Estimates for ideal, clean interfaces

* tetragonal molybdenum disilicide (110)/cubic lanthanum monotelluride (100) interface: estimated r²SCAN+rVV10 work of separation 1.73 J/m²
* α-V2C(111)/cubic MgPd(100) interface: estimated r²SCAN+rVV10 work of separation 3.63 J/m²